## 57SiO<sub>2</sub>·26TiO<sub>2</sub>·17SrO glass
ML-r2SCAN+rVV10 results
remark: a learned potential made the glass
dens.: 3.1 g/cm^3

## MgSrOTe(001) surface in P2<sub>1</sub>/c
an ML model of the study of adsorption in HSE06+D4 (starting from r2SCAN+rVV10's structures) results
H adsorption energy (HSE06+D4): 1.0 eV

## CsSiC<sub>3</sub>(0001) surface in P-3m1
ML-r2SCAN results
γ<sub>surf</sub>: 0.1 J/m²

## RhY<sub>3</sub> in Pnma, neutral Vac<sub>Rh</sub> defect, under rhodium-rich conditions
ML-r2SCAN results
formation energy: 2.6 eV

## Mn<sub>2</sub>ThCaSr<sub>2</sub>O<sub>9</sub> in P-1, Sr<sub>i</sub> defect, growth conditions giving the lowest defect formation energy
ML-r2SCAN with HSE06 band edges results
remark: further charges may be stable
midgap formation energy: 4.7 eV

## SrNi3Si2 in P6/mmm, (20-21) surface
ML-r2SCAN results
E<sub>vac</sub> − E<sub>F</sub>: 3.3 eV

## Ga<sub>5</sub>La in P6/mmm, La_Ga + Ga_La antisite pair, charge: 0
ML-r2SCAN results
close anti-site pair energy: 2.6 eV

## PaNiTeN6 in P42nm
ML-r2SCAN+U results
shear modulus μ: 41 GPa

## ZrBaSeS<sub>2</sub> in P4/mbm
ML-r2SCAN+rVV10 results
κ<sub>L</sub> (avg., isotopically pure, 300 K, r2SCAN-BTE): 1.9 W/m-K

## SrCa3Ag in P21/m
ML-r2SCAN results
ħω_p: 2.8 eV

## IrHo<sub>4</sub>SrO<sub>12</sub> in C2/m
ML-r2SCAN results
valence-band hole effective mass: 6 m_e

## 70.1TiO<sub>2</sub>·29.9Nb<sub>2</sub>O<sub>5</sub> glass
ML-r2SCAN+rVV10 results
remark: a learned potential made the glass
dens.: 4.2 g/cm^3

## Au7Ga2 in P-62m, Au and Ga on each other's sites, charge: 0
ML-r2SCAN results
close anti-site pair energy: 0.2 eV

## Sb(0001) on YF3(010) (β-YF3 structure)
ML-r2SCAN+rVV10 with HSE06 band edges results
Schottky barrier Φ<sub>n</sub>: 4.0 eV

## Nd<sub>3</sub>S<sub>2</sub>Br<sub>5</sub> in Pnma, H<sub>i</sub> defect
an ML model of the study of a defect (r2SCAN+rVV10, against HSE06's band edges) results
remark: further charges may be stable
defect formation enthalpy at mid-gap E<sub>F</sub> under the growth conditions most favourable to the defect: 1.6 eV

## LaRh3 on ZnS(001)
ML-r2SCAN results
areal energy density of the interface: -0.8 J/m²